Compound & Symmetry & Theory & Estimated band-gap energy [eV] \\
\hline
MgCa3O6 & Cm & ML-HSE06 & 5.09 \\
Ba9Y2O12 & C2/m & ML-DD-r²SCANH with spin-orbit coupling & 4.57 \\